Surrogate-model predictions

zircon-type HfSiO4, nearest-neighbour configuration of the C-on-Hf substitution and an extra F atom between lattice sites; ML-HSE06; defect-pair binding energy for C_Hf(-2) + F_i(-1) → C_Hf–F_i(-3): 0.34 eV
β-Si3N4, Nb on Si's site next to O on N's site; ML-predicted HSE06; stabilization energy of the pair in Nb_Si(0) + O_N(+1) → Nb_Si–O_N(+1): 0.63 eV